The material of interest, La2Ga0.33Sb0.29In0.71S5, has an ML-estimated band-gap energy of 2.33 eV.